# Surrogate-model predictions for real and hypothetical materials (not first-principles results)

With ML-DFT (r2SCAN), we obtain for amorphous Si40Y35La25 oxynitride with 22% N (remark: a learned potential made the glass) an energy of formation of -3.01 eV per atom.
With ML-r2SCAN+D3, we obtain for amorphous Ga39S61 (remark: a learned potential made the glass) an energy of formation of -0.73 eV per atom.